Estimates, from a fitted model

ML-estimated band gap [eV]
K$_{3}$La$_{0.97}$Ce$_{0.03}$P$_{2}$O$_{8}$ is 7.5
ScAgTe$_{2}$ is 0.79
CuFe$_{0.92}$Mn$_{0.08}$O$_{2}$ is 1.3
La$_{3}$MgAlSe$_{7}$ is 2.4
LaTeCl$_{0.95}$Br$_{0.05}$ is 1.8
CsCdFeBr$_{5}$ is 3.0
MgSiP$_{1.7}$As$_{0.3}$ is 2.1
K$_{2}$SeI$_{6}$ is 1.3
Mg$_{0.8}$Mn$_{0.2}$SiN$_{2}$ is 4.4
InAs$_{0.26}$Sb$_{0.74}$ is 0.13
CsCe$_{2}$TlSe$_{4}$ (Cmcm, No. 63) is 1.8
K$_{0.04}$Li$_{1.96}$Cu$_{0.955}$Fe$_{0.03}$O$_{2}$ (Immm, No. 71) is 2.0
CsSn2BS6 is 2.7
BaCu$_{2}$SiSe$_{3.9}$O$_{0.1}$ is 2.5
O$_{7}$SiV$_{2}$ is 2.7
Na$_{3}$Gd$_{5}$C$_{6}$O$_{21}$ is 6.1